# Machine-learning estimates for known or invented materials

## HfGa₃(0001) surface (space group P6₃/mmc)
ML-r2SCAN results
surface energy: 1.16 J/m2

## Ta₃TiMn₆Al₂Pt₄ (space group Cm)
ML-r2SCAN results
energy of formation: -0.49 eV/atom

## amorphous SiSbPS (atomic ratio Si:Sb:P:S = 15:26:40:19)
ML-r2SCAN results
remark: a learned potential made the glass
static dielectric constant: 17.8

## amorphous Zr–Hf–Al–Si–O–N (20 at.% Zr, 6.4 at.% Hf, 6.4 at.% Al, 2.9 at.% Si, 55.9 at.% O and 8.3 at.% N)
ML-r2SCAN+rVV10 results
remark: a learned potential made the glass
formation energy: -3.26 eV/atom

## ZnRh2O4 (space group Fd-3m), interstitial H
ML-DD-RSH-CAM results
remark: further charges may be stable
transition level above valence band (0/-1): 3.15 eV

## YMg₃Cu₁₀Pt₉(110) surface (space group I4̄3m)
ML-r2SCAN results
surface energy: 1.60 J/m2

## NaPd₃As (space group P6/mmm)
ML-PBEsol + spin-orbit coupling results
phonon-limited resistivity at 300 K: 24.1 μΩ cm

## InₓGa₁₋ₓP (x = 0.5)/AlAs heterojunction, pseudomorphic on GaP(001)
ML-HSE06 + spin-orbit coupling results
remark: this method failed a lab check
electron barrier from the first layer into the second: -0.34 eV

## LaScO₃/Ba₀.₅Pb₀.₅Sn₀.₂₅Ti₀.₇₅O₃ heterojunction, pseudomorphic on SrZrO₃(001)
an ML model of a dielectric-dependent hybrid + spin-orbit coupling results
remark: this method failed a lab check
electron barrier from the first layer into the second: -2.77 eV

## CaMgV₂O₆F₂ (space group Pcca)
ML-r2SCAN results
estimated band gap: 3.49 eV

## Fe3Bi(PO4)6 (space group R3)
ML-HSE06 results
estimated band gap: 0.16 eV

## Al0.875Ga0.125Sb/GaSb on InAs(110)
ML-HSE06 + spin-orbit coupling results
remark: this method failed a lab check
electron barrier from the first layer into the second: -0.32 eV

## ScZr2O2 (space group I4mm)
ML-r2SCAN results
energy of formation: -2.39 eV/atom

## ordered Mo₀.₅W₀.₅As₂O₇ (space group P1̄)
ML-r2SCAN+U+rVV10 results
estimated band gap: 1.75 eV

## Sc₃Pt₄In₄(011) surface (space group Immm)
ML-r2SCAN results
work function: 4.00 eV

## In₂₁Cu₂SnSe₁₄S₁₇ (space group P2₁/m)
ML-HSE06 results
estimated band gap: 0.40 eV

## Ta(110) on ZnO(10−10) (wurtzite structure)
ML-r2SCAN+rVV10 with HSE06 band edges results
electron barrier: -0.27 eV

## Sc₂FeMg₄Si₂(001) surface (space group I4/mmm)
ML-r2SCAN results
work function: 3.12 eV

## Ni₄InHg₃(111) surface (space group P4/mmm)
ML-r2SCAN results
work function: 4.38 eV

## Si₃NH₉ (space group P2₁/c)
ML-r2SCAN+rVV10 results
mean electron mass: 1.00 m_e

## NbTeBr₃(010) surface (space group P2/c)
ML-r2SCAN+rVV10 results
surface energy: 0.15 J/m2

## Os on AlGaSb2(001)
ML-r2SCAN results
interface energy: 1.47 J/m²

## Al2AmS4 (space group Cccm), (100) surface, from the bulk band edges
ML-HSE06 results
ionization energy: 5.54 eV

## amorphous Ta–Zn–O (19 at.% Ta, 16.8 at.% Zn and 64.2 at.% O)
ML-r2SCAN with HSE06's shift results
remark: a learned potential made the glass; this method failed a lab check
estimated Tauc gap: 4.65 eV